A fitted model's guesses for possibly hypothetical materials (not first-principles results).

ML-HSE06 + spin-orbit coupling predicts that In0.0625Al0.625Ga0.3125As0.8125P0.1875/GaAs0.6875Sb0.3125 on InP(001) (remark: this method failed a lab check) has a valence-band edge of In$_{0.0625}$Al$_{0.625}$Ga$_{0.3125}$As$_{0.8125}$P$_{0.1875}$ above that of GaAs$_{0.6875}$Sb$_{0.3125}$ of -0.6 eV. ML-DFT-r2SCAN gives CuLaO$_3$·H$_2$O [P2$_1$2$_1$2$_1$] a shear modulus G of 36 GPa. ML-DFT-r2SCAN predicts that YS2 [P21/c] (at 300 K) has an isotopically pure lattice thermal conductivity of 2.8 W/m-K. ML-DFT-r2SCAN predicts that intermetallic MnFe$_6$Cu [P31c] has an estimated band-gap energy of 0.0 eV. ML-DFT-r2SCAN gives Ga$_2$PI$_3$ [I$\bar{4}$2d] an estimated band-gap energy of 1.7 eV. ML-DFT-r2SCAN gives a crystalline Mo$_3$WN$_4$/a-SiO$_2$ stack (remark: a learned potential made the glass; this method failed a lab check) an effective work function of the metal on the dielectric of 4.2 eV. ML-DFT-r2SCAN gives a neutral vacant oxygen site (Va$_\text{O}$) in Hf$_2$O$_6$Te [P2$_1$/c] (in the oxygen-rich limit) a defect formation enthalpy ΔH$_f$ of 3.7 eV. ML-DFT-r2SCAN gives CsSc(TeO3)BrAt [P21/c] a shear modulus G of 10 GPa. ML-r2SCAN+rVV10 predicts that P-6m2 ZrTe(10-11) on P63/mmc C(0001), fit 2 (remark: this method failed a lab check) has an ideal work of separation of 0.9 J/m^2. ML-HSE06 + spin-orbit coupling predicts that the AlAs$_{1-x}$P$_x$ (x = 0.875)/Al$_{0.625}$Ga$_{0.375}$As$_{0.0625}$P$_{0.9375}$ heterojunction, strained to GaP (001) (remark: this method failed a lab check) has a conduction-band edge of Al$_{0.625}$Ga$_{0.375}$As$_{0.0625}$P$_{0.9375}$ above that of AlAs$_{0.125}$P$_{0.875}$ of 0.2 eV. ML-r2SCAN with HSE06 band edges predicts that the SiGe(110)–Hf$_3$Si$_2$ interface (remark: this method failed a lab check) has a φ$_{Bn}$ of 0.6 eV. ML-r2SCAN+rVV10, without spin-orbit coupling, over all directions predicts that Li2SeS3 [P-3] has a CBM effective mass of 0.7 m_e. ML-DFT-r2SCAN gives lithium strontium gallium fluoride (LiSrGaF$_6$) [P$\bar{3}$1c] (remark: without LO-TO splitting) a maximum zone-center phonon frequency (no LO-TO splitting) of 569 1/cm. an ML model of a dielectric-dependent hybrid + spin-orbit coupling gives the Sr$_{0.5}$Pb$_{0.5}$Zr$_{0.75}$Hf$_{0.25}$O$_3$/LaScO$_3$ heterojunction, strained to Ba$_{0.5}$Sr$_{0.5}$Zr$_{0.25}$Ti$_{0.75}$O$_3$ (001) (remark: this method failed a lab check) a valence-band edge of Sr$_{0.5}$Pb$_{0.5}$Zr$_{0.75}$Hf$_{0.25}$O$_3$ above that of LaScO$_3$ of 0.8 eV. ML-DFT-r2SCAN predicts that Li$_8$Gd$_6$Si$_6$TaNb$_9$O$_{50}$ [P1] (remark: without LO-TO splitting) has a maximum zone-center phonon frequency (no LO-TO splitting) of 1066 1/cm. ML-DFT-HSE06 gives a vacant arsenic site (Va$_\text{As}$) in AlCsSi$_3$As$_4$ [P2] (remark: further charges may be stable) an acceptor ionization energy (0/−) of 1.0 eV. ML-DFT-r2SCAN gives amorphous SiO$_2$/HfO$_2$ with a mixed-oxide dipole layer (75% Ba, 25% Nd) (remark: a learned potential made the glass; this method failed a lab check; the HfO2 is largely crystalline) a threshold voltage shift of -1.20 V. ML-DFT-r2SCAN gives dysprosium osmium boride (DyOsB$_2$) [Cmcm] (remark: 4f levels left out) an estimated band-gap energy of 0.0 eV. ML-DFT-r2SCAN predicts that CuCrO2 [R-3m] has an average linear thermal expansivity at T = 300 K of 5 10⁻⁶/K. ML-DFT-r2SCAN predicts that a neutral N vacancy in ScHf2N3 [Immm] (N-rich) has a defect formation enthalpy ΔH$_f$ of 4.0 eV. ML-DFT-r2SCAN gives intermetallic Sc$_2$MoGa [P4/mmm] a bulk modulus B$_0$ of 100 GPa. ML-r2SCAN+rVV10 gives magnesium mercury tin sulfide (Mg$_2$HgSn$_2$S$_5$) [Cmc2$_1$] (temperature: 300) a direction-averaged phonon thermal conductivity of the isotopically pure crystal at 300 K from the Boltzmann transport equation with r2SCAN of 0.9 W/m-K. ML-r2SCAN+rVV10 with HSE06 band edges predicts that Hf-terminated orthorhombic perovskite-structured SrHfO$_3$(101) covered by Pb(111) has a φ$_{Bn}$ of 2.6 eV. ML-r2SCAN+rVV10 gives the (11-20) surface of NaHgBr3 [P3121] a surface energy σ of 0.2 J/m^2. an ML model of the study of a defect (r2SCAN, against HSE06's band edges) predicts that carbon at an interstitial site (C$_\text{i}$) in ordered Cd$_{0.75}$Zn$_{0.25}$Te [I$\bar{4}$2m] (remark: further charges may be stable) has a ΔE$_f$ of the defect at midgap under optimal growth conditions for its formation of 5.1 eV. ML-DD-RSH-CAM predicts that a substitutional phosphorus impurity at the sulfur site (P$_\text{S}$) in Sn$_4$Rb$_2$Se$_3$S$_4$ [Cm] (remark: further charges may be stable) has an acceptor ionization energy (0/−) of 1.1 eV. ML-r2SCAN+rVV10 gives CuSrAsSe$_3$ [P2$_1$/m] a CBM effective mass of 0.3 m_e. ML-r2SCAN+rVV10 with HSE06 band edges gives an orthorhombic Bi$_2$TeO$_5$(100)/cubic SrF$_2$(111) junction a valence-band edge of Bi$_2$TeO$_5$ above that of SrF$_2$ of 3.3 eV. ML-r2SCAN+rVV10 predicts that barium strontium zinc antimonide (Ba$_2$SrZn$_6$Sb$_6$) [C2/m] has an estimated band-gap energy of 0.0 eV. ML-r2SCAN+rVV10 predicts that a pair of O_Al and Al_O antisite defects in Au$_8$GaZn$_3$Al$_4$O$_{16}$ [P$\bar{3}$m1] (charge: 0) has a site-exchange energy for two neighboring atoms of 9.0 eV. an ML model of the study of a defect (r2SCAN, against HSE06's band edges) predicts that a substitutional nitrogen impurity at the sulfur site (N$_\text{S}$) in mercury sulfide (HgS$_2$) [P4$_3$2$_1$2] (remark: further charges may be stable) has a ΔE$_f$ of the defect at midgap under optimal growth conditions for its formation of 3.4 eV. ML-r2SCAN+rVV10 with HSE06 band edges predicts that a β-PbF$_2$(111)/cubic AlP(100) junction has a valence-band edge of PbF$_2$ above that of AlP of -2.6 eV.